Estimated by a model fitted to DFT

estimated HSE06 run on zinc-blende InP, Ga on P's site next to Ti on In's site (remark: shallow levels aren't counted) finished: energy of the 0/-1 transition above the valence band top = 0.79 eV